Machine-learning estimates, not calculations

compound	space group	case	functional	remark	result
hexagonal La2O3	-	W on La's site next to interstitial La	surrogate HSE06	shallow levels aren't counted	transition level above valence band (-1/-2) 4.72 eV
β-Si3N4	-	nearest-neighbour configuration of C occupying one N site and K substituting for Si	ML-predicted HSE06	shallow levels aren't counted	(-2/-3) level measured from the valence band maximum 4.3 eV
bulk hexagonal BN	-	V_N-Co_i complex	ML-HSE06	shallow levels aren't counted	transition level for 0/-1 relative to the VBM 5 eV
quartz (SiO2)	P3221	first-neighbour pair formed by N substituting for O and Y substituting for Si	ML-predicted HSE06	shallow levels aren't counted	0/-1 thermodynamic level (from VBM) 3.54 eV